Machine-learning estimates, not calculations

[estimated r²SCAN+rVV10] cubic YH2(110) deposited on trigonal Ag2BaS2(0001) (remark: this method failed a lab check: work of separation): work of separation = 1.58 J/m²
[estimated r²SCAN+rVV10] tetragonal Ti4O5(100) deposited on orthorhombic PdSi(101): work of separation = 2.31 J/m²
[estimated r²SCAN+rVV10] CsCl-type PrHg(111) deposited on cubic CdTe(110) (remark: this method failed a lab check: work of separation): work of separation = 1.46 J/m²
[estimated r²SCAN+rVV10] rock-salt NdTe(100) deposited on delafossite PtCoO2(11-20): work of separation = 2.56 J/m²
[estimated r²SCAN+rVV10] γ-Bi2MoO6(100) deposited on orthorhombic Na2S5(110): work of separation = 0.53 J/m²
[estimated r²SCAN+rVV10] hexagonal PrBr3(10-10) deposited on rhombohedral NaYS2(0001): work of separation = 0.24 J/m²
[estimated r²SCAN+rVV10] cubic SrTiO3(110) deposited on hexagonal perovskite Ba5Ta4O15(0001): work of separation = 0.58 J/m²
[estimated r²SCAN+rVV10] hexagonal AuSn(0001) deposited on B27-TiB(001): work of separation = 3.1 J/m²
[estimated r²SCAN+rVV10] tetragonal NbP(001) deposited on cubic YH2(111): work of separation = 2.91 J/m²
[estimated r²SCAN+rVV10] Ag(001) deposited on Ca-terminated CaZrO3(010) (remark: this method failed a lab check: a work of adhesion's change between two substrates): work of separation = 0.81 J/m²
[estimated r²SCAN+rVV10] B2 TbMg(110) deposited on fcc Rh(100): work of separation = 4.56 J/m²
[estimated r²SCAN+rVV10] fluorite-type NiSi2(111) deposited on monoclinic NbSb2(10-1): work of separation = 1.34 J/m²
[estimated r²SCAN+rVV10] Ta(110) deposited on TiAl-terminated Ti3AlC(111) (remark: this method has passed no lab check, and failed one on pairs that react): work of separation = 4.71 J/m²
[estimated r²SCAN+rVV10] tetragonal BaTiO3(110) deposited on tetragonal Ga2AsP(112) [zincblende (110)]: work of separation = 1.27 J/m²
[estimated r²SCAN+rVV10] P63/mmc Os(0001) on Pm-3m HfRu(110): work of separation = 4.97 J/m²
[estimated r²SCAN+rVV10] orthorhombic PdSi(101) deposited on bcc Mo(110): work of separation = 3.84 J/m²